Surrogate-model predictions for possibly hypothetical materials:

## F4MgO2S (space group #119)
ML-r2SCAN+rVV10 results
mh*: 8.3 m_e

## LiCo(SO4)F (space group P-1)
ML-r2SCAN+U results
mh*: 10.5 m_e

## HoKO12P4 (space group #15)
ML-r²SCAN results
mh*: 12.8 m_e

## Zr2TeO6 (space group P21/c)
ML-r²SCAN results
mh*: 2.68 m_e

## BaHf4N6 (space group #11)
ML-r²SCAN results
mh*: 1.26 m_e

## HoO8RbSc2 (space group #164)
ML-r²SCAN results
mh*: 3.06 m_e

## BaBi2O6 (space group #162)
ML-r²SCAN results
mh*: 5.0 m_e

## Al5As3S3 (space group #162)
ML-r²SCAN results
mh*: 0.94 m_e

## Cs3NaK2As2 (space group P3m1)
ML-r2SCAN+rVV10 results
mh*: 3.4 m_e

## Ba4InO8Sb (space group #65)
ML-r²SCAN results
mh*: 2.62 m_e

## Li2NiSiO4 (space group Pc)
ML-r2SCAN+U results
mh*: 10.6 m_e

## KGaBr6 (space group P1)
ML-r2SCAN+rVV10 results
mh*: 4.9 m_e

## Cl6InLaNa2 (space group #8)
ML-r2SCAN+rVV10 results
mh*: 2.80 m_e

## Al2GaTe2PdS2 (space group P1)
ML-r2SCAN+rVV10 results
mh*: 1.11 m_e

## RbCeTiS4 (space group P21/m)
ML-r2SCAN+rVV10 results
mh*: 37 m_e

## CuNbO2(CO3) (space group Pccn)
ML-r2SCAN+rVV10 results
mh*: 8.7 m_e

## AlSi3N5 (space group Cmc21)
ML-r²SCAN results
mh*: 1.98 m_e

## Cd3La4O9 (space group #35)
an ML model of a calculation of effective masses (r2SCAN on HSE06's structure, without spin-orbit coupling) results
⟨mh*⟩: 2.20 m_e

## Ga2MgS2Se2 (space group #166)
ML-r2SCAN+rVV10 results
mh*: 2.43 m_e

## La2TiO5 (space group P21/c)
ML-r²SCAN results
mh*: 4.9 m_e

## AlBa6LaNi2O11 (space group #55)
ML-r²SCAN results
mh*: 5.3 m_e

## double perovskite strontium copper tellurate
ML-r²SCAN results
mh*: 2.04 m_e

## Ba4Nb2O9 (space group #176)
ML-r²SCAN results
mh*: 7.2 m_e

## Al8As8Ga8NP7 (space group #1)
ML-r²SCAN results
mh*: 0.47 m_e

## AgCl8Cs3Mg2 (space group #164)
ML-r2SCAN+rVV10 results
mh*: 8.4 m_e

## Al3O3N (space group R-3m)
ML-r²SCAN results
mh*: 1.99 m_e

## Mg4O8STb2Zn2 (space group #14)
ML-r²SCAN results
mh*: 1.51 m_e

## CrCuH5 (space group #15)
ML-r2SCAN+U results
mh*: 1.20 m_e

## Au2GdO12Se2Sr2Tl3 (space group #123)
ML-r²SCAN results
mh*: 1.17 m_e

## MgIn2VO6 (space group P1)
ML-r2SCAN+U results
mh*: 7.3 m_e

## K2LaIO6 (space group Fm-3m)
ML-r²SCAN results
mh*: 2.85 m_e

## GeHfO7Sc2 (space group #8)
ML-r2SCAN, averaged at 300 K, over all directions results
⟨mh*⟩: 2.40 m_e